Surrogate-model predictions for real and hypothetical materials (not simulated directly)

When BaSrZnP2 (Cmc2_1) is calculated with ML-r2SCAN+rVV10 and r2SCAN, the C66 is 39.3 GPa.

We ran ML-DFT-r2SCAN on Sc3Ca3Al (Imm2) and found that its C66 is 26.1 GPa.

We ran ML-DFT-r2SCAN on Te3As4Ru3Se9 (P21/c) and found that its C66 is 39.5 GPa.

We ran ML-DFT-r2SCAN on YAl2Sn2 (P2_1/m) and found that its C66 is 27.4 GPa.

We ran ML-DFT-r2SCAN on LiLuF4 (P2_1/c) and found that its C66 is 46.4 GPa.

We ran ML-DFT-r2SCAN on In3CaAg (Cm) and found that its C66 is 22.3 GPa.

We ran ML-DFT-r2SCAN on Ba5SrPt4 (P4/mmm) and found that its C66 is 15.8 GPa.

We ran ML-DFT-r2SCAN on Hf3ZrZn2 (P4/mmm) and found that its C66 is 62.0 GPa.